Estimates, from a fitted model

# ML-estimated thermal conductivity [W/m·K]; ML-estimated volume per atom [Å³]
Nd7K3Se8O28, 1.44 15.87
Cu3NbS3.7Se0.3, 3.19 20.4
Mn2.09Zn4.91BiO12, 2.17 10.86
InErS3, 1.71 23.2
Zr0.94Sc0.06Br2.87, 0.96 31.0
Er2Gd2Dy2Ge6O21, 2.62 13.49
CrPd3I5, 0.90 29.6
ZnRb4P2, 1.14 38.0